Learned estimates of DFT results for known or invented materials (not first-principles results)

Q: What does ML-DFT-r2SCAN give for the (311) face of TiRhAg [F-43m]?
A: The adsorption energy of F by r2SCAN is -2.2 eV.

Q: What does ML-RPBE give for the (101) surface of Ba3RuO7 [P4/mbm]?
A: The adsorption energy of N by RPBE is 1.2 eV.

Q: What does ML-RPBE give for the (110) face of Mg8Sc4Ag9 [Amm2]?
A: The adsorption energy of H by RPBE is -0.6 eV.

Q: What does an ML model of the study of adsorption in HSE06+D4 (starting from r²SCAN's structures) give for the (11-1) surface of Th5Fe19P12 [C2/m]?
A: The adsorption energy of S by HSE06+D4 is -2.8 eV.

Task: estimate the ML model of the study of adsorption in HSE06+D4 (starting from r²SCAN's structures) result for the (10-13) face of ScRh2In [P63/mmc].
Answer: adsorption energy of H by HSE06+D4 -0.9 eV

Q: What does an ML model of the study of adsorption in HSE06+D4 (starting from r²SCAN's structures) give for the (123) surface of ScTa2C3 [Immm]?
A: The adsorption energy of CO by HSE06+D4 is -1.1 eV.

Task: estimate the ML-RPBE result for the (11-1) face of Ni8SbP2 [C2/m].
Answer: adsorption energy of S by RPBE -1.3 eV

Q: What does ML-DFT-r2SCAN give for the (11-20) face of CoPt3C [P-62m]?
A: The adsorption energy of H by r2SCAN is -0.7 eV.

Q: What does ML-RPBE give for the (001) face of hafnium monosilicide [Pnma]?
A: The adsorption energy of H by RPBE is -0.1 eV.

Q: What does an ML model of the study of adsorption in HSE06 (starting from r²SCAN's structures) give for the (110) face of RbGaSe2 [Pnma]?
A: The adsorption energy of H by HSE06 is 1.1 eV.

Q: What does ML-DFT-r2SCAN give for the (111) surface of Cu5O(PO4)3 [Fd-3m]?
A: The adsorption energy of H2O by r2SCAN is -1.1 eV.

Task: estimate the ML model of the study of adsorption in HSE06+D4 (starting from r²SCAN's structures) result for the (10-10) surface of Hf9Cr4B [P63/mmc].
Answer: adsorption energy of CO by HSE06+D4 -3.8 eV

Task: estimate the ML-RPBE result for the (101) face of BeCdSn2As4 [I-42m].
Answer: adsorption energy of H by RPBE -0.1 eV

Task: estimate the ML model of the study of adsorption in HSE06 (starting from r²SCAN's structures) result for the (10-11) surface of SrCaIrSi [R3m].
Answer: adsorption energy of H by HSE06 -0.7 eV

Task: estimate the ML-RPBE result for the (001) face of ZnGa2 [C2/m].
Answer: adsorption energy of COOH by RPBE 0.2 eV

Q: What does an ML model of the study of adsorption in HSE06 (starting from r²SCAN's structures) give for the (20-1) surface of Ni2HgGeSe2O2 [C2]?
A: The adsorption energy of Cl by HSE06 is -0.3 eV.